In place of calculations or measurements, all entries below give a machine-learned model's estimate of what the named method would yield. Some random noise has been added.

The table lists the estimated HSE06 trap binding energy (last interstitial only, all species neutral, positive if trapped) for a single Nb interstitial added to a vacancy with four B on neighbouring lattice sites in silicon as 3.79 eV.
Applied to an overlayer of Li(110) on AlN(11-20) (wurtzite structure) with 12.2 atoms of F per square nanometre at the buried interface (remark: not checked against measurements), estimated r2SCAN gives the relaxed work of separation (cost per unit area of detaching the film, with the impurity on the more favourable face) as 1.9 J/m2.
The estimated HSE06 number for the defect-pair binding energy of an interstitial Ru atom and the Pt interstitial on neighbouring sites in Ge (remark: all defects neutral) is 0.91 eV.
The short answer is that the estimated HSE06 binding energy of the added interstitial for a single Au interstitial added to a vacancy decorated with one C on adjacent substitutional sites in Si (Fd-3m) (remark: all defects neutral) is about 5.7 eV.
Estimated HSE06 defect-pair binding energy for TiO2 (I41/amd) with the Sb-on-O substitution sitting right next to the S_i defect (remark: all defects neutral): about 2.43 eV.
For a complex of one vacancy and one Sn and three S on adjoining lattice sites in Ge (Fd-3m) (remark: all defects neutral), the estimated HSE06 total vacancy-dopant binding energy is 6.9 eV.
In this work, the interfacial work of separation for Ni(111) on HfO2(001) (baddeleyite structure) with 1.3e15 Cr atoms per square centimetre where the two meet (remark: this method failed a lab check: a work of adhesion's change between two substrates) at the estimated r2SCAN+rVV10 level is 2.3 J/m2.
[estimated HSE06] The interstitial trapping energy (energy before capture minus energy after, neutral charge states throughout) for an extra Nb atom between lattice sites added to the Sb4V cluster in Si is about 1.2 eV.
With exchange and correlation described by estimated r2SCAN, the segregation energy for one As atom in place of a host Ge atom at the plane of contact between amorphous Ho0.7Si0.3O1.41N0.16 and Ge(001) (remark: an idealized interface; a learned potential made the glass) is about -0.5 eV.
With exchange and correlation described by estimated r2SCAN, the interface segregation energy for Be occupying one Si site at the Si(111) face beneath a layer of Ti2Ga3 (remark: an idealized interface) is about -2.27 eV.
The estimated r2SCAN prediction for the interface segregation energy (referenced to the dopant inside the semiconductor, negative if the best interface site attracts it) of Sn on a host lattice site at the Si(110) face beneath a layer of ErSi (CrB type) (remark: an idealized interface) is about 0.14 eV.
Estimated r2SCAN puts the interface segregation energy (referenced to the dopant inside the semiconductor, negative if the best interface site attracts it) for Ta at an interstitial site at the interface of Ca on Ge(001) (remark: an idealized interface) at -3.60 eV.
